{"compound": "Ca3Te2Se", "space_group": "Cc, no. 9", "system": "selenium vacancy (VSe), in the growth that favours it most", "method": "ML-r²SCAN+rVV10 with HSE06 band edges", "remark": "further charges may be stable", "formation energy with Fermi level in mid gap [eV]": 1.2}
{"compound": "MgSiSb2", "space_group": "I-42d", "system": "Mg on Si's site, in the growth that favours it most", "method": "ML-r²SCAN+rVV10 with HSE06 band edges", "remark": "further charges may be stable", "formation energy with Fermi level in mid gap [eV]": 0.9}